Properties predicted by machine learning for materials that may not exist (not first-principles results).

formula  space group  system  functional  remark  result
GeO2  C2221  F on O's site  ML-DD-RSH-CAM  further charges may be stable  transition level above valence band (0/-1) 6.56 eV
ordered Mg0.5Zn0.5Se  Pnma  -  ML-HSE06  -  electronic permittivity 4.97